Estimated by a model fitted to DFT

Fm-3m YSe(100) on Cmce KO(111) / estimated r2SCAN+rVV10 (remark: this method failed a lab check: work of separation) / work of separation (WoS): 0.3 J/m2
Pm-3m Ni3Si(111) on Pm-3m ScPt3(111) / estimated r2SCAN+rVV10 / work of separation (WoS): 3.9 J/m2